formula; space group; theory; Pugh's ratio B/G
La2Cd4NiSn4Pt2; Cmm2, orthorhombic; ML-r2SCAN meta-GGA; 2.39